Machine-learning estimates, not calculations

At the ML-estimated r2SCAN+rVV10 level, the Ca3BiN (110)/Ca4Sb2O (001) interface shows a work of separation of 0.6 J m-2.
According to ML-estimated r2SCAN+rVV10, the La-terminated X1 oxyorthosilicate-structured La2SiO5 (010)/Ca (111) interface (remark: this method failed a lab check: a work of adhesion's change between two substrates) has a work of separation of 0.91 J m-2.
At the ML-estimated r2SCAN+rVV10 level, the Ni3S2 (10-11)/CoCr2O4 (100) interface (remark: this method failed a lab check: work of separation) shows a work of separation of 1.39 J m-2.
According to ML-estimated r2SCAN+rVV10, the CrB-structured NbB (111)/Sr (111) interface (remark: this method has passed no lab check, and failed one on pairs that react) has a work of separation of 2 J m-2.
At the ML-estimated r2SCAN+rVV10 level, the Co2B (211)/monoclinic MoO2 (10-1) interface shows a work of separation of 1.8 J m-2.
According to ML-estimated r2SCAN+rVV10, the MoSi2 (101)/Zn2V2O7 (021) interface (remark: this method failed a lab check: work of separation) has a work of separation of 1.43 J m-2.
According to ML-estimated r2SCAN+rVV10, I4/mcm Co2B(110) on Pbam Ti9Se2(100) has a work of separation of 5.02 J m-2.
At the ML-estimated r2SCAN+rVV10 level, Ga(010) on B-ended ScB2(0001) (aluminium diboride structure) (remark: this method has passed no lab check, and failed one on pairs that react) shows a work of separation of 3.13 J m-2.
At the ML-estimated r2SCAN+rVV10 level, P63/mmc Hf(0001) on R-3m Sr3P2O8(0001) (remark: this method failed a lab check: work of separation) shows a work of separation of 0.94 J m-2.
According to ML-estimated r2SCAN+rVV10, the La2BiO2 (101)/Pt2Ge (10-10) interface has a work of separation of 1.85 J m-2.
At the ML-estimated r2SCAN+rVV10 level, the PdHg (110)/Si (100) interface (remark: this method failed a lab check: work of separation) shows a work of separation of 2.11 J m-2.
At the ML-estimated r2SCAN+rVV10 level, R-3 Ba2BiSbO6(11-20) on Fm-3m CsF(100) shows a work of separation of 0.39 J m-2.
According to ML-estimated r2SCAN+rVV10, the BaGeF6 (01-12)/RbCl (100) interface has a work of separation of 0.35 J m-2.
According to ML-estimated r2SCAN+rVV10, Pm-3m NbO(100) on Pm-3m ScRh3(100) has a work of separation of 5.1 J m-2.
According to ML-estimated r2SCAN+rVV10, the Ni3Se2 (10-11)/BaZrO3 (100) interface (remark: this method failed a lab check: work of separation) has a work of separation of 0.95 J m-2.
At the ML-estimated r2SCAN+rVV10 level, the Tc (0001)/ZrN (100) interface shows a work of separation of 3.13 J m-2.
At the ML-estimated r2SCAN+rVV10 level, Ca(001) on HfN(001) (rock salt structure) (remark: this method has passed no lab check, and failed one on pairs that react) shows a work of separation of 1.38 J m-2.
According to ML-estimated r2SCAN+rVV10, Fm-3m YH2(110) on P6/mmm SrAg5(11-21) has a work of separation of 1.59 J m-2.
According to ML-estimated r2SCAN+rVV10, the Mo2C (111)/YNi2 (100) interface has a work of separation of 3.96 J m-2.
At the ML-estimated r2SCAN+rVV10 level, the TiTe2 (0001)/ScNi2 (110) interface shows a work of separation of 2.15 J m-2.
At the ML-estimated r2SCAN+rVV10 level, the SrTiO3 (110)/PdSe2 (001) interface shows a work of separation of 0.48 J m-2.
According to ML-estimated r2SCAN+rVV10, the Cu3NbSe4 (110)/BAs (110) interface has a work of separation of 0.83 J m-2.
At the ML-estimated r2SCAN+rVV10 level, the Cu3Sn (001)/CaO (100) interface (remark: this method failed a lab check: work of separation) shows a work of separation of 0.66 J m-2.
At the ML-estimated r2SCAN+rVV10 level, the SnTe (110)/KLaS2 (10-14) interface shows a work of separation of 0.45 J m-2.